Within ML-r2SCAN+U, rhombohedral FeZr$_{3}$F$_{15}$ [No. 167] (at 300 K) is found to have a phonon thermal conductivity of the isotopically pure crystal of 3.3 W/mK.
Within ML-r2SCAN, monoclinic LiAgGaF$_{5}$ [No. 15] (at 300 K) is found to have a phonon thermal conductivity of the isotopically pure crystal of 1.50 W/mK.